{"formula": "Ca3W on top of a-Al2O3, interfacial oxygen 2 nm⁻²", "xc": "ML-DFT (r2SCAN)", "remark": "a learned potential made the glass; this method failed a lab check", "EWF [eV]": 3.23}
{"formula": "K2CaMg3Pd12Pb4", "sg": "Pm", "xc": "ML-DFT (r2SCAN)", "plasma frequency [eV]": 3.41}
{"formula": "VNi6Pt2", "sg": "C2/m, No. 12", "xc": "ML-DFT (r2SCAN)", "electron-phonon resistivity at 300 K [micro-ohm cm]": 17.8}
{"formula": "AgRb2SO6", "sg": "C2/c, No. 15", "case": "paired Ag-on-Rb and Rb-on-Ag antisites, charge: 0", "xc": "ML-DFT (r2SCAN)", "antisite pair formation energy (nearby sites) [eV]": 1.88}
{"formula": "WHf5N6", "sg": "C2/m", "xc": "ML-DFT (r2SCAN)", "electron-phonon resistivity at 300 K [micro-ohm cm]": 32.4}
{"formula": "LiBa2Sr2CeCu4As7", "sg": "R3m, No. 160", "xc": "ML-DFT (r2SCAN)", "shear modulus of elasticity [GPa]": 33.9}
{"formula": "SrZrO3/Ba0.5Sr0.5ZrO3, strained to YAl0.25Lu0.75O3 (001)", "xc": "an ML model of a dielectric-dependent hybrid with spin–orbit coupling", "remark": "this method failed a lab check", "conduction band offset ΔEc (positive if lower in SrZrO3) [eV]": -0.33}
{"formula": "CuGaSiSe4", "sg": "I-4", "case": "(100) surface, from the bulk band edges", "xc": "ML-hybrid DFT (HSE06)", "ionization energy [eV]": 6.57}
{"formula": "I4/m Ti5Te4(110) on Pnma LaGaO3(100)", "xc": "ML-r²SCAN+rVV10 with HSE06 band edges", "remark": "this method failed a lab check", "electron barrier height [eV]": 1.27}
{"formula": "WReCo2P2", "sg": "Pmn2_1, No. 31", "case": "neutral Co vacancy, Co-rich chemical potentials", "xc": "ML-DFT (r2SCAN)", "defect formation energy [eV]": 0.71}
{"formula": "ScPd2Ga on 6H-SiC(000-1)", "xc": "ML-r²SCAN with HSE06 band edges", "remark": "this method failed a lab check", "electron barrier height [eV]": 1.26}
{"formula": "(10-3)-oriented Y3ZrO6 surface", "sg": "P2_1/m, No. 11", "xc": "an ML model of the study of adsorption in HSE06 (starting from r²SCAN's structures)", "H adsorption energy (HSE06) [eV]": -0.97}
{"formula": "As2S3", "sg": "P2_1/c, No. 14", "case": "I-for-S substitution", "xc": "ML-r²SCAN+rVV10 with HSE06 band edges", "remark": "further charges may be stable", "(0/-) thermodynamic transition level above the valence band edge [eV]": 2.05}
{"formula": "Ra4GaP3N8", "sg": "Fm-3m, No. 225", "xc": "ML-r²SCAN+rVV10", "ΔEf [eV atom⁻¹]": -0.88}
{"formula": "IrTe2/single-layer Bi2Se3 junction", "xc": "ML-r²SCAN+rVV10", "unrelaxed work of separation W_sep [J/m2]": 0.29}
{"formula": "a-Ti–Hf–Zr–O (28.7 at.% Ti, 3.3 at.% Hf, 1.3 at.% Zr and 66.7 at.% O)", "xc": "ML-r²SCAN with HSE06's shift", "remark": "a learned potential made the glass; this method failed a lab check", "estimated optical band gap Eg from the Tauc plot [eV]": 4.04}